A fitted model's guesses for materials that may not exist (not first-principles results).

Within ML-r²SCAN, amorphous Cu65Si35 oxide (remark: a learned potential made the glass) is found to have a static dielectric constant of 8.5.
Within ML-r²SCAN, amorphous P53Hf25Ni22 oxide (remark: a learned potential made the glass) is found to have a static dielectric constant of 7.6.
glassy Al28.7Sr14.1O57.2 was studied in ML-r²SCAN (remark: a learned potential made the glass), where its static dielectric constant equals 9.7.
Within ML-r²SCAN, amorphous Nb65Ni31W4 oxide (remark: a learned potential made the glass) is found to have a static dielectric constant of 19.9.
glassy B24Si16O43.8N16.2 was studied in ML-r²SCAN (remark: a learned potential made the glass), where its static dielectric constant equals 4.19.
Within ML-r²SCAN, amorphous Al42Sc26Co19Si13 oxynitride with 50% N (remark: a learned potential made the glass) is found to have a static dielectric constant of 13.9.
Within ML-r²SCAN, glassy Te16Si11Hf6.3O66.7 (remark: a learned potential made the glass) is found to have a static dielectric constant of 11.9.
Within ML-r²SCAN, amorphous Zn70Ge20Mg10 oxide (remark: a learned potential made the glass) is found to have a static dielectric constant of 11.4.
amorphous La53Zr47 oxide was studied in ML-r²SCAN (remark: a learned potential made the glass), where its static dielectric constant equals 24.9.
glassy MgNH (atomic ratio Mg:N:H = 62:15:23, 2.288 g/cc) was studied in ML-r²SCAN (remark: a learned potential made the glass), where its static dielectric constant equals 12.7.
amorphous Al57Ti30Bi13 oxide was studied in ML-r²SCAN (remark: a learned potential made the glass), where its static dielectric constant equals 15.9.
Within ML-r²SCAN, amorphous Co60Pb40 oxynitride with 50% N (remark: a learned potential made the glass) is found to have a static dielectric constant of 19.3.
Within ML-r²SCAN, glassy InGeTeSe (atomic ratio In:Ge:Te:Se = 14:47:24:15) (remark: a learned potential made the glass) is found to have a static dielectric constant of 28.2.
glassy Sn21.2Hf5.1B5.5Ge2.4O65.8 was studied in ML-r²SCAN (remark: a learned potential made the glass), where its static dielectric constant equals 13.4.
amorphous Ge24As15Te39Se22 was studied in ML-r²SCAN (remark: a learned potential made the glass), where its static dielectric constant equals 17.2.
Within ML-r²SCAN, amorphous B60P40 oxide (remark: a learned potential made the glass) is found to have a static dielectric constant of 4.27.
Within ML-r²SCAN, glassy Y34.1Zr7O46.5N12.4 (remark: a learned potential made the glass) is found to have a static dielectric constant of 20.8.
Within ML-r²SCAN, glassy Zr25.1P7.1O67.8 (remark: a learned potential made the glass) is found to have a static dielectric constant of 17.4.
glassy Zn13.9Sn11.9In10.3Zr3.6O60.3 was studied in ML-r²SCAN (remark: a learned potential made the glass), where its static dielectric constant equals 15.9.
Within ML-r²SCAN, amorphous Al52Si34Zr8B6 oxynitride with 16% N (remark: a learned potential made the glass) is found to have a static dielectric constant of 7.9.
Within ML-r²SCAN, amorphous Nb89Ca11 oxide (remark: a learned potential made the glass) is found to have a static dielectric constant of 22.7.
Within ML-r²SCAN, glassy Ti16.7Ta14.2O69 (remark: a learned potential made the glass) is found to have a static dielectric constant of 24.3.
amorphous Si30Al27Hf25Zr18 oxide was studied in ML-r²SCAN (remark: a learned potential made the glass), where its static dielectric constant equals 11.0.
Within ML-r²SCAN, amorphous Si85Mg9Nb6 oxynitride with 50% N (remark: a learned potential made the glass) is found to have a static dielectric constant of 7.7.
Within ML-r²SCAN, amorphous Ti86Fe14 oxide (remark: a learned potential made the glass) is found to have a static dielectric constant of 30.0.
glassy In17.8Sn11.2Zn6.9Si2.7O61.4 was studied in ML-r²SCAN (remark: a learned potential made the glass), where its static dielectric constant equals 14.6.
glassy Si32.2Sc1.3O66.4 was studied in ML-r²SCAN (remark: a learned potential made the glass), where its static dielectric constant equals 3.98.
glassy SnGeSe (atomic ratio Sn:Ge:Se = 16:18:66) was studied in ML-r²SCAN (remark: a learned potential made the glass), where its static dielectric constant equals 12.4.
glassy Hf32.6Sr4.9O47.5N15 was studied in ML-r²SCAN (remark: a learned potential made the glass), where its static dielectric constant equals 20.2.
amorphous Ba28W28Ga24Hf20 oxide was studied in ML-r²SCAN (remark: a learned potential made the glass), where its static dielectric constant equals 11.8.
Within ML-r²SCAN, amorphous In54Sn29Zn14Y3 oxide (remark: a learned potential made the glass) is found to have a static dielectric constant of 15.7.
Within ML-r²SCAN, glassy Si33.1Ca8.3O27N31.7 (remark: a learned potential made the glass) is found to have a static dielectric constant of 8.6.